Surrogate-model predictions

* film of NiGe (001) on LaSe (100): ML-estimated r2SCAN+rVV10 work of separation 1.63 J/m²
* film of TiSe (10-10) on AlSb (110): ML-estimated r2SCAN+rVV10 (remark: this method failed a lab check: work of separation) work of separation 0.58 J/m²
* film of Sb<sub>2</sub>TeSe<sub>2</sub> (0001) on MgI<sub>2</sub> (0001): ML-estimated r2SCAN+rVV10 work of separation 0.24 J/m²
* film of K<sub>2</sub>PdCl<sub>4</sub> (201) on Ge<sub>4</sub>As<sub>2</sub>Te<sub>7</sub> (0001): ML-estimated r2SCAN+rVV10 work of separation 0.19 J/m²
* film of Be (0001) on YGa<sub>2</sub> (0001): ML-estimated r2SCAN+rVV10 work of separation 2.76 J/m²
* P4/nmm ZrS(001) on P21/m NbSe3(001): ML-estimated r2SCAN+rVV10 work of separation 0.57 J/m²
* Pnma LaYO3(001) on R-3 Ba2BiSbO6(10-14): ML-estimated r2SCAN+rVV10 work of separation 2.24 J/m²
* film of PrHg (110) on TaB (111): ML-estimated r2SCAN+rVV10 work of separation 2.55 J/m²
* film of TiSe<sub>2</sub> (0001) on ScPt<sub>3</sub> (111): ML-estimated r2SCAN+rVV10 work of separation 1.49 J/m²
* P63/mmc Zr(0001) on Pnna BiTaO4(010): ML-estimated r2SCAN+rVV10 (remark: this method failed a lab check: work of separation) work of separation 2.18 J/m²
* film of CaP (10-10) on SnO (001): ML-estimated r2SCAN+rVV10 work of separation 0.58 J/m²
* Pnma IrSi(101) on P42/mnm GeO2(110): ML-estimated r2SCAN+rVV10 (remark: this method failed a lab check: work of separation) work of separation 1.24 J/m²
* film of NbIr (101) on Hf<sub>2</sub>N<sub>2</sub>S (0001): ML-estimated r2SCAN+rVV10 (remark: this method failed a lab check: work of separation) work of separation 2.5 J/m²
* film of W<sub>5</sub>Si<sub>3</sub> (100) on rhombohedral Ga<sub>2</sub>O<sub>3</sub> (10-11): ML-estimated r2SCAN+rVV10 (remark: this method failed a lab check: work of separation) work of separation 2.35 J/m²
* film of PdTe<sub>2</sub> (0001) on CoSi (111): ML-estimated r2SCAN+rVV10 work of separation 1.94 J/m²
* film of LaCuO<sub>3</sub> (10-14) on PrAlO<sub>3</sub> (11-20): ML-estimated r2SCAN+rVV10 (remark: this method failed a lab check: work of separation) work of separation 3.34 J/m²
* film of CdZnTe<sub>2</sub> (100) [zincblende (110)] on cubic CuI (100): ML-estimated r2SCAN+rVV10 work of separation 0.31 J/m²
* film of AuZn (110) on cubic ZnS (100): ML-estimated r2SCAN+rVV10 (remark: this method failed a lab check: work of separation) work of separation 1.08 J/m²
* film of Tb (10-11) on bcc W (100): ML-estimated r2SCAN+rVV10 work of separation 4.08 J/m²
* I4/mmm K2MgH4(001) on I41/amd BaCu2O2(001): ML-estimated r2SCAN+rVV10 work of separation 1.18 J/m²
* film of SiC<sub>2</sub>N<sub>4</sub> (110) on Ca<sub>3</sub>AsN (100): ML-estimated r2SCAN+rVV10 work of separation 0.67 J/m²
* Immm LiC(011) on R-3m NaYS2(10-14): ML-estimated r2SCAN+rVV10 work of separation 0.58 J/m²
* film of Zn (0001) on ZnF<sub>2</sub> (110): ML-estimated r2SCAN+rVV10 (remark: this method failed a lab check: work of separation) work of separation 0.58 J/m²
* film of SrGa<sub>4</sub> (112) on cubic CdSe (100): ML-estimated r2SCAN+rVV10 (remark: this method failed a lab check: work of separation) work of separation 1.02 J/m²